All values below are estimates from a machine-learned model of what the named method would give, not calculations or measurements. Some random noise has been added.

In this work, the association energy (energy released on pairing, with all species neutral) for the N-on-O substitution in the first coordination shell of a vacancy on the Ti sublattice in SrTiO3 at the ML-HSE06 level is 2.11 eV.
For the defect-defect binding energy for the Y-on-Ge substitution with the Mn_Ge substitutional defect as its nearest neighbour in rutile GeO2 (remark: all defects neutral), the ML-HSE06 value is about 1.6 eV.
This section concerns the NiSi/Ge(001) heterointerface hosting the C_i defect (remark: an idealized interface), whose best-site segregation energy (interface minus semiconductor interior) in ML-r2SCAN is about -2.1 eV.
Method: ML-r2SCAN; property: bulk-to-interface transfer energy (dopant energy at the best interface site minus that in the semiconductor); structure: an interface between ScSi and SiGe(001) containing Zr at an interstitial site (remark: an idealized interface); value: -2.3 eV.
For the nearest-neighbour configuration of the V_B defect and a single Re atom replacing B in BAs, the ML-HSE06 pair binding energy (neutral charge states, negative if unbound) is 1.70 eV.
For Ag(111) on InTaO4(010) (wolframite structure) with O at a dose of 6.0e14 cm^-2 where the two meet (remark: not checked against measurements), the ML-r2SCAN work of separation (relaxed separated slabs minus the joined interface, per unit area, with the impurity on its preferred side) is 0.7 J/m2.
Applied to the interface between Ag(111) and Ca-ended orthorhombic perovskite-type CaTiO3(010) containing 4.3 atoms/nm² of Si (remark: this method failed a lab check: a work of adhesion's change between two substrates), ML-r2SCAN+rVV10 gives the work of separation (relaxed, with the impurity staying on whichever surface gives the lower energy) as about 1.25 J/m².
Entry for CuPd(110) in contact with α-cristobalite-type SiO2(111) across an interface containing Ti at 11.4 atoms per nm² (remark: not checked against measurements): ML-r2SCAN relaxed work of separation = 1.9 J/m2.
Going by ML-HSE06, the neutral complex binding energy for a single C interstitial and a single H atom replacing O in adjacent positions in the zircon, ZrSiO4 lattice should be 2.1 eV.
Using ML-HSE06, we find that the interstitial trapping energy (energy before capture minus energy after, neutral charge states throughout) for a vacant site bordered by one Te in substitutional positions in Ge (Fd-3m) after capturing the W interstitial is 2.15 eV.
Checked the ML-HSE06 complex binding energy (sum of the two neutral formation energies minus that of the neutral pair) for the Al_Ge substitutional defect with a substitutional Bi atom as its nearest neighbour in germanium and got about 1.4 eV.
With the ML-r2SCAN functional, the best-site segregation energy for an interstitial B atom at the interface that Si(001) forms with V2C (remark: an idealized interface) works out to -3.89 eV.
In the ML-HSE06 description of Se substituting for Si and As occupying one Si site in adjacent positions in the SiGe lattice, the neutral-pair binding energy (positive when the pair is more stable than its separate neutral parts) is 0.3 eV.
System: the Sc_i defect placed at the ScGa2-on-SiGe(001) interface (remark: an idealized interface); functional: ML-r2SCAN; segregation energy: about -1.9 eV.
Here the defect-pair binding energy (all species neutral, positive for attraction) for Sc at a site normally held by Si and an interstitial Pd atom side by side in β-Si3N4 is given by ML-HSE06 as 4.1 eV.
Based on ML-r2SCAN, the segregation energy (minimum dopant energy over interface sites minus its energy within the semiconductor) for the Sc/Ge(110) interface with S at an interstitial site (remark: an idealized interface) is estimated at about -3.46 eV.
For one Ta atom in an interstitial position at the interface between amorphous Al2Mg2O5 and Si(001) (remark: an idealized interface; a learned potential made the glass), the ML-r2SCAN segregation energy (energy change on moving the dopant from inside the semiconductor to its most stable interface site) is -0.3 eV.
ML-HSE06 | a complex of a single N atom replacing Ge and an interstitial H atom at nearest-neighbour separation in Ge (Fd-3m) | binding energy (separated minus paired, all defects neutral) | 2.24 eV
